Estimated by a model fitted to DFT

cubic RuAl (110) deposited on hexagonal Ti3Se4 (10-10); estimated r²SCAN+rVV10; interfacial work of separation 1.89 J m-2
bcc Na (111) deposited on orthorhombic Co2Si (001); estimated r²SCAN+rVV10; interfacial work of separation 1.46 J m-2
L12 HfIr3 (100) deposited on orthorhombic Ti6Ge5 (010); estimated r²SCAN+rVV10; interfacial work of separation 4.9 J m-2
tetragonal TiAl3 (112) deposited on cubic FeNi3 (110); estimated r²SCAN+rVV10; interfacial work of separation 4.51 J m-2
tetragonal Nb4N5 (001) deposited on P-AuBr (001); estimated r²SCAN+rVV10 (remark: this method failed a lab check: work of separation); interfacial work of separation 0.66 J m-2
Pb (111)/KTaO3 (110) (cubic perovskite structure); estimated r²SCAN+rVV10 (remark: this method failed a lab check: a work of adhesion's change between two substrates); interfacial work of separation 0.44 J m-2
rhombohedral Ga2O3 (0001) deposited on hexagonal SrIn2P2 (0001); estimated r²SCAN+rVV10; interfacial work of separation 1.25 J m-2
Fm-3m Pt(100) on Pm-3m NbRh3(111); estimated r²SCAN+rVV10; interfacial work of separation 4.9 J m-2
P6/mmm TaB2(0001) on Pnma PdGe(011); estimated r²SCAN+rVV10; interfacial work of separation 3.42 J m-2
Pm-3m ScPt(111) on P-3m1 Hf2N2S(0001); estimated r²SCAN+rVV10 (remark: this method failed a lab check: work of separation); interfacial work of separation 1.73 J m-2
cubic Ti2C (110) deposited on cubic CoAl (110); estimated r²SCAN+rVV10; interfacial work of separation 3.47 J m-2
hexagonal Be (0001) deposited on cubic ScPtSb (110); estimated r²SCAN+rVV10 (remark: this method failed a lab check: work of separation); interfacial work of separation 2.12 J m-2
Zn (0001)/LiNbO3 (11−20) (lithium niobate structure); estimated r²SCAN+rVV10 (remark: this method failed a lab check: a work of adhesion's change between two substrates); interfacial work of separation 0.51 J m-2
CaCu5-type ThIr5 (11-21) deposited on bcc W (110); estimated r²SCAN+rVV10; interfacial work of separation 5.36 J m-2
delafossite PtCoO2 (01-12) deposited on tetragonal FePt (001); estimated r²SCAN+rVV10; interfacial work of separation 3.57 J m-2
kagome CoSn (10-10) deposited on cubic CoSi2 (111); estimated r²SCAN+rVV10; interfacial work of separation 2.73 J m-2
orthorhombic Cu2GeTe3 (010) deposited on fcc Au (110); estimated r²SCAN+rVV10; interfacial work of separation 1.12 J m-2
rhombohedral TlErS2 (0001) deposited on cubic CuCl (111)A; estimated r²SCAN+rVV10; interfacial work of separation 0.33 J m-2
orthorhombic KO (010) deposited on hexagonal TlInS2 (0001); estimated r²SCAN+rVV10; interfacial work of separation 0.29 J m-2
D0a TaNi3 (010) deposited on cubic ScPt (110); estimated r²SCAN+rVV10; interfacial work of separation 3.92 J m-2
W (110)/SnO2 (100) (rutile structure); estimated r²SCAN+rVV10 (remark: this method failed a lab check: a work of adhesion's change between two substrates); interfacial work of separation 3.36 J m-2
P-3m1 Ag2F(10-10) on Fm-3m Rh2P(110); estimated r²SCAN+rVV10; interfacial work of separation 1.73 J m-2
B2 YAg (110) deposited on orthorhombic P2O5 (100); estimated r²SCAN+rVV10 (remark: this method failed a lab check: work of separation); interfacial work of separation 0.91 J m-2
rhombohedral Pt3Te4 (0001) deposited on hexagonal ScTe (10-13); estimated r²SCAN+rVV10; interfacial work of separation 1.38 J m-2